# Approximate values from a learned model for real and hypothetical materials (not calculations)

According to ML-hybrid DFT (HSE06), NbS$_4$W (space group P$\bar{6}$m2) has an estimated bandgap energy of 0.00 eV.
At the ML-hybrid DFT (HSE06) level, FFr (space group P$\bar{1}$) shows an estimated bandgap energy of 6.08 eV.
At the ML-hybrid DFT (HSE06) level, LaMg$_2$N$_4$Nb (space group P3$_1$21) shows an estimated bandgap energy of 3.48 eV.
According to ML-hybrid DFT (HSE06), Ag$_{14}$B$_3$Cu$_{27}$Ga$_2$Zn$_9$ (space group P4/mmm) has an estimated bandgap energy of 0.00 eV.
According to ML-hybrid DFT (HSE06), Fe$_3$LaLuO$_{15}$Sr$_4$Ta (space group Fm$\bar{3}$m) has an estimated bandgap energy of 0.00 eV.
At the ML model of an optimally tuned hybrid level, GaO$_6$ScZn$_3$ (space group Cm) shows an estimated bandgap energy of 4.31 eV.
At the ML-hybrid DFT (HSE06) level, CsMg$_2$P$_3$Zn$_2$ (space group Pmmm) shows an estimated bandgap energy of 1.56 eV.
At the ML-hybrid DFT (HSE06) level, As$_3$In$_5$Se$_3$ (space group Cm) shows an estimated bandgap energy of 0.93 eV.